These calculated values have been blurred a little, so none is exact

When Ca replacing an Al atom next to a missing Al atom in α-Al2O3 is calculated with approximate HSE06 (remark: Ca_Al–v_Al(-4) may not be converged; Ca_Al–v_Al can rearrange into a lower defect; v_Al can rearrange into a lower defect), the fixed-charge binding energy for Ca_Al(-1) + v_Al(-3) → Ca_Al–v_Al(-4) is -0.94 eV.